Machine-learning estimates, not calculations

{"formula": "Au (001) bonded to RhSi (001)", "xc": "estimated r2SCAN+rVV10", "remark": "this method has passed no lab check, and failed one on pairs that react", "separation work [J/m^2]": 2.39}
{"formula": "tetragonal FePt (100) on top of rhombohedral RbHoSe2 (0001)", "xc": "estimated r2SCAN+rVV10", "remark": "this method failed a lab check: work of separation", "ideal work of separation (W_sep) [J/m^2]": 0.46}
{"formula": "fcc Cu (111) on top of β-CdUO4 (010)", "xc": "estimated r2SCAN+rVV10", "remark": "this method failed a lab check: work of separation", "ideal work of separation (W_sep) [J/m^2]": 1.15}
{"formula": "R-3m NiBr2(0001) on Cmce P(010)", "xc": "estimated r2SCAN+rVV10", "ideal work of separation (W_sep) [J/m^2]": 0.26}
{"formula": "Na(110) on Nb-ended NbB2(0001) (aluminium diboride structure)", "xc": "estimated r2SCAN+rVV10", "remark": "this method has passed no lab check, and failed one on pairs that react", "separation work [J/m^2]": 1.34}
{"formula": "hexagonal TaB2 (0001) on top of tetragonal MgF2 (100)", "xc": "estimated r2SCAN+rVV10", "remark": "this method failed a lab check: work of separation", "ideal work of separation (W_sep) [J/m^2]": 0.65}
{"formula": "tetragonal MgH2 (100) on top of cubic LiBr (100)", "xc": "estimated r2SCAN+rVV10", "ideal work of separation (W_sep) [J/m^2]": 0.19}
{"formula": "cubic Cu3Au (110) on top of tetragonal TiAl3 (001)", "xc": "estimated r2SCAN+rVV10", "ideal work of separation (W_sep) [J/m^2]": 3.57}